Estimates from a network trained on simulations for materials that may not exist:

With ML-r2SCAN+SOC, we obtain for RbSb2Br7 (P-1) a valence-band linear Rashba/Dresselhaus spin-splitting coefficient of 0.0000 eV Å.
With ML-r2SCAN+SOC, we obtain for Hf2ZrO6 (P21/c) a valence-band linear Rashba/Dresselhaus spin-splitting coefficient of 0.0000 eV Å.
Calculations on B<sub>6</sub>H<sub>7</sub>BrO<sub>4</sub> (P-1) with ML-r2SCAN+SOC yield a valence-band linear Rashba/Dresselhaus spin-splitting coefficient of 0.0000 eV Å.
Calculations on Rb4SrU3O12 (Im-3m) with ML-r2SCAN+SOC yield a valence-band linear Rashba/Dresselhaus spin-splitting coefficient of 0.0000 eV Å.
Calculations on MgPaSbO<sub>6</sub> (P-31c) with ML-r2SCAN+SOC yield a valence-band linear Rashba/Dresselhaus spin-splitting coefficient of 0.0000 eV Å.
With ML-r2SCAN+SOC, we obtain for RbPa<sub>2</sub>O<sub>5</sub>F (P4/mmm) a valence-band linear Rashba/Dresselhaus spin-splitting coefficient of 0.0000 eV Å.
Calculations on Rb<sub>2</sub>TlBiF<sub>6</sub> (Fm-3m) with ML-r2SCAN+SOC yield a valence-band linear Rashba/Dresselhaus spin-splitting coefficient of 0.0000 eV Å.
Calculations on Al2BiS4 (P4/nnc) with ML-r2SCAN+SOC yield a valence-band linear Rashba/Dresselhaus spin-splitting coefficient of 0.0000 eV Å.
Calculations on Cs<sub>2</sub>CaH<sub>2</sub>Cl<sub>2</sub> (I4/mmm) with ML-r2SCAN+SOC yield a valence-band linear Rashba/Dresselhaus spin-splitting coefficient of 0.0000 eV Å.
Calculations on Ba3O(OH)2I2 (C2/m) with ML-r2SCAN+SOC yield a valence-band linear Rashba/Dresselhaus spin-splitting coefficient of 0.0000 eV Å.
With ML-r2SCAN+SOC, we obtain for InO<sub>2</sub> (P-1) a valence-band linear Rashba/Dresselhaus spin-splitting coefficient of 0.0000 eV Å.
Calculations on SiC<sub>12</sub>N<sub>2</sub>H<sub>10</sub>Cl<sub>2</sub> (P-1) with ML-r2SCAN+SOC yield a valence-band linear Rashba/Dresselhaus spin-splitting coefficient of 0.0000 eV Å.
With ML-r2SCAN+SOC, we obtain for NaPaP<sub>2</sub> (R-3m) a valence-band linear Rashba/Dresselhaus spin-splitting coefficient of 0.0000 eV Å.
With ML-r2SCAN+SOC, we obtain for Ca<sub>2</sub>SeCl<sub>2</sub> (P-1) a valence-band linear Rashba/Dresselhaus spin-splitting coefficient of 0.0000 eV Å.
Calculations on K<sub>2</sub>Zn<sub>3</sub>F<sub>8</sub> (C2/m) with ML-r2SCAN+SOC yield a valence-band linear Rashba/Dresselhaus spin-splitting coefficient of 0.0000 eV Å.
With ML-r2SCAN+SOC, we obtain for Be2Te2N3P (C2) a valence-band linear Rashba/Dresselhaus spin-splitting coefficient of 0.3755 eV Å.
Calculations on Cs3Fr(SeO4)2 (P-3m1) with ML-r2SCAN+SOC yield a valence-band linear Rashba/Dresselhaus spin-splitting coefficient of 0.0000 eV Å.
Calculations on NaCaLaF<sub>6</sub> (P-31c) with ML-r2SCAN+SOC yield a valence-band linear Rashba/Dresselhaus spin-splitting coefficient of 0.0000 eV Å.
With ML-r2SCAN+SOC, we obtain for LaTiSbS<sub>6</sub> (Cmc2<sub>1</sub>) a valence-band linear Rashba/Dresselhaus spin-splitting coefficient of 0.1014 eV Å.
Calculations on C5H4N2O7W (P-1) with ML-r2SCAN+SOC yield a valence-band linear Rashba/Dresselhaus spin-splitting coefficient of 0.0000 eV Å.
With ML-r2SCAN+SOC, we obtain for K<sub>8</sub>Rb<sub>2</sub>LuAg<sub>3</sub>F<sub>16</sub> (Fm-3m) a valence-band linear Rashba/Dresselhaus spin-splitting coefficient of 0.0000 eV Å.
Calculations on CuGd2O4 (P1) with ML-r2SCAN+SOC yield a valence-band linear Rashba/Dresselhaus spin-splitting coefficient of 0.1067 eV Å.
With ML-r2SCAN+SOC, we obtain for Mn<sub>2</sub>CdUO<sub>6</sub> (P2<sub>1</sub>/c) a valence-band linear Rashba/Dresselhaus spin-splitting coefficient of 0.0000 eV Å.
Calculations on Sr<sub>3</sub>La<sub>2</sub>MoO<sub>9</sub> (P-3m1) with ML-r2SCAN+SOC yield a valence-band linear Rashba/Dresselhaus spin-splitting coefficient of 0.0000 eV Å.
With ML-r2SCAN+SOC, we obtain for Ca<sub>2</sub>TlGeP (P2<sub>1</sub>/m) a valence-band linear Rashba/Dresselhaus spin-splitting coefficient of 0.0000 eV Å.
Calculations on MgB<sub>2</sub>Se<sub>4</sub> (P-1) with ML-r2SCAN+SOC yield a valence-band linear Rashba/Dresselhaus spin-splitting coefficient of 0.0000 eV Å.
Calculations on Na<sub>2</sub>RhF<sub>6</sub> (P4<sub>2</sub>/mnm) with ML-r2SCAN+SOC yield a valence-band linear Rashba/Dresselhaus spin-splitting coefficient of 0.0000 eV Å.
With ML-r2SCAN+SOC, we obtain for NaCuIn<sub>2</sub>S<sub>4</sub> (I-4) a valence-band linear Rashba/Dresselhaus spin-splitting coefficient of 0.0877 eV Å.
With ML-r2SCAN+SOC, we obtain for Li<sub>2</sub>Ge<sub>2</sub>Se<sub>5</sub> (P2<sub>1</sub>/c) a valence-band linear Rashba/Dresselhaus spin-splitting coefficient of 0.0000 eV Å.
Calculations on Ca6AsP2At3 (C2/m) with ML-r2SCAN+SOC yield a valence-band linear Rashba/Dresselhaus spin-splitting coefficient of 0.0000 eV Å.
With ML-r2SCAN+SOC, we obtain for CaRh2O4 (Pnma) a valence-band linear Rashba/Dresselhaus spin-splitting coefficient of 0.0000 eV Å.
With ML-r2SCAN+SOC, we obtain for Na<sub>5</sub>NpO<sub>6</sub> (C2/m) a valence-band linear Rashba/Dresselhaus spin-splitting coefficient of 0.0000 eV Å.